formula  symmetry  system  method  remark  result
Ga/CdZnTe$_{2}$(110) interface  -  -  ML-r2SCAN with HSE06 band edges  this method failed a lab check  electron barrier height 0.62 eV
Zn$_{3}$Be$_{2}$SeS$_{4}$  I$\bar{4}$m2  (001) face, from the bulk band edges  ML-HSE  -  IP 6.09 eV